Surrogate-model predictions

face-centered cubic Pt (110) on top of cubic Fe3O4 (110) by estimated r²SCAN+rVV10 -> work of separation (WoS) 3 J/m^2
orthorhombic LaInO3 (100) on top of cubic GeTe (110) by estimated r²SCAN+rVV10 -> work of separation (WoS) 1.05 J/m^2
P63/mmc Er(0001) on P63/mmc BN(0001) by estimated r²SCAN+rVV10 (remark: this method failed a lab check: work of separation) -> work of separation (WoS) 0.74 J/m^2
L12-ordered CuAu3 (111) on top of rhombohedral ZnPdF6 (0001) by estimated r²SCAN+rVV10 (remark: this method failed a lab check: work of separation) -> work of separation (WoS) 1.37 J/m^2
Cu3Au (111)/orthorhombic perovskite-structured LaGaO3 (120) interface by estimated r²SCAN+rVV10 (remark: this method failed a lab check: a work of adhesion's change between two substrates) -> interfacial cleavage energy 1.1 J/m^2
tetragonal AlInP2 (100) [zincblende (110)] on top of rhombohedral Y6WO12 (11-20) by estimated r²SCAN+rVV10 -> work of separation (WoS) 1.24 J/m^2
orthorhombic ScGe (010) on top of orthorhombic InSbS3 (001) by estimated r²SCAN+rVV10 (remark: this method failed a lab check: work of separation) -> work of separation (WoS) 1.51 J/m^2
hexagonal LaCu2 (0001) on top of cubic MnS (100) by estimated r²SCAN+rVV10 (remark: this method failed a lab check: work of separation) -> work of separation (WoS) 1.44 J/m^2
cubic ScS (100) on top of orthorhombic CaCl2 (010) by estimated r²SCAN+rVV10 (remark: this method failed a lab check: work of separation) -> work of separation (WoS) 0.3 J/m^2
CsCl-type TiTc (100) on top of trigonal CaCd2Sb2 (0001) by estimated r²SCAN+rVV10 (remark: this method failed a lab check: work of separation) -> work of separation (WoS) 2.13 J/m^2
I4/mmm HfH2(101) on P42/n Nb3Si(110) by estimated r²SCAN+rVV10 -> work of separation (WoS) 3.33 J/m^2
tetragonal YB4 (110) on top of tetragonal Sn (110) by estimated r²SCAN+rVV10 -> work of separation (WoS) 2.46 J/m^2
cubic TiC (100) on top of hexagonal YGa2 (0001) by estimated r²SCAN+rVV10 -> work of separation (WoS) 2.26 J/m^2
Fm-3m Co(110) on Fm-3m Co2MnGa(110) by estimated r²SCAN+rVV10 -> work of separation (WoS) 4.56 J/m^2
cubic HoTe (100) on top of tetragonal CaHI (001) by estimated r²SCAN+rVV10 (remark: this method failed a lab check: work of separation) -> work of separation (WoS) 0.24 J/m^2
tetragonal Mo2N (100) on top of tetragonal HfH2 (101) by estimated r²SCAN+rVV10 -> work of separation (WoS) 3.23 J/m^2